Calculated results with some random noise added

| crystal | symmetry | system | theory | remark | result |
|---|---|---|---|---|---|
| diamond-cubic Ge | Fd-3m | Al at a site normally held by Ge directly beside the Ga-on-Ge substitution | approximate HSE06 | Al_Ge–Ga_Ge(0) may not be converged | binding energy (positive if they attract) (Al_Ge(-1) + Ga_Ge(-1) + 2 h⁺ → Al_Ge–Ga_Ge(0)) -0.38 eV |
| wurtzite AlN | P63mc | first-neighbour pair formed by substitutional O on the N site and Ga on the Al sublattice | approximate HSE06 | - | neutral binding energy 0.67 eV |
| α-Al2O3 | R-3c | complex of C substituting for Al and Zr replacing an Al atom | approximate HSE06 | C_Al–Zr_Al(-4) has rearranged away from the named sites; the host may rearrange around C_Al–Zr_Al(-4); the host may rearrange around C_Al(-3) | binding energy associated with C_Al(-3) + Zr_Al(-1) → C_Al–Zr_Al(-4) 4.31 eV |
| zinc-blende ZnTe | - | Cl on Te's site next to a vacancy of Zn | approximate HSE06 | - | fixed-charge binding energy for Cl_Te(+1) + v_Zn(0) → Cl_Te–v_Zn(+1) 0.52 eV |
| zinc-blende GaP | - | Zn on Ga's site next to Zn on Ga's site | approximate HSE06 | - | binding energy for Zn_Ga(-1) + Zn_Ga(-1) → Zn_Ga–Zn_Ga(-2) -0.09 eV |
| wurtzite GaN | P63mc | nearest-neighbour pair of a single F interstitial and Mn occupying one Ga site | approximate HSE06 | Mn_Ga–F_i can rearrange into a lower defect; F_i can rearrange into a lower defect | charge-conserving binding energy for Mn_Ga(+1) + F_i(0) → Mn_Ga–F_i(+1) 0.88 eV |
| polar orthorhombic HfO2 | - | Al on Hf's site next to Si on Hf's site | approximate HSE06 | the host may rearrange around Al_Hf–Si_Hf(+1) | binding energy (positive if they attract) (Al_Hf(0) + Si_Hf(+1) → Al_Hf–Si_Hf(+1)) 0.51 eV |
| hexagonal La2O3 | - | first-neighbour pair formed by a vacancy left by a missing O atom and Al at a site normally held by La | approximate HSE06 | - | reaction energy gain for Al_La(0) + v_O(0) → Al_La–v_O(0) 0.35 eV |
| CuAu-I ordered InGaAs2 | - | complex of S replacing an As atom and interstitial H, an ordered alloy | approximate HSE06 | - | fixed-charge binding energy (q = 0) 0.75 eV |